Values estimated by a neural network for real and hypothetical materials (not calculations)

Pd3Si2 (#127) was studied in ML-DFT-r2SCAN, where its shear elastic modulus equals 54 GPa.
potassium bromide (100) on a holmium (10-10) substrate was studied in ML-r2SCAN+rVV10 (remark: this method failed a lab check), where its work of separation W_sep equals 0.56 J/m^2.
Within ML-DFT-r2SCAN, Pb12Ti11SnO35F (#1) is found to have a predicted E_gap of 0.41 eV.
A dilute Hf impurity in Sn (elemental tin) (#12) was studied in ML-r2SCAN+rVV10, where its dissolution energy from the elemental solute equals 0.98 eV.
Within ML-r2SCAN+rVV10 with HSE06 band edges, a rubidium azide (100)/Si3Ge (112) [diamond structure (110)] stack is found to have a VBO (RbN3 − Si3Ge) of -3.32 eV.
Fm-3m ThN(100) on Fm-3m CaO(100) was studied in ML-r2SCAN+rVV10 with HSE06 band edges (remark: this method failed a lab check), where its Schottky barrier to the conduction band equals 0.99 eV.
Within ML-r2SCAN+rVV10, Rb2KBP2 (#15) (remark: without LO-TO splitting) is found to have an ω_max(Γ) of 1160 1/cm.
Within ML-DFT-r2SCAN, ScGa on Si(001), with segregated N is found to have an interface energy E_int of -0.16 J/m^2.
Within ML-r2SCAN with hybrid band edges, the amorphous ZnxBe1−xO (x = 0.6)–gallium nitride interface (remark: a learned potential made the glass; this method failed a lab check) is found to have an electron injection barrier of 0.49 eV.
A dilute Cu impurity in Ag (metallic silver) (#194) was studied in ML-DFT-r2SCAN, where its dissolution energy from the elemental solute equals 0.44 eV.
CuCrO4 (P2/c) was studied in ML-DFT-HSE06, where its electronic dielectric constant equals 7.83.
Within ML-r2SCAN+rVV10 with HSE06 band edges, manganese(II) fluoride (100) contacted by tantalum nitride (10-11) (P-62m) (remark: this method failed a lab check) is found to have a Schottky barrier to the conduction band of 2.15 eV.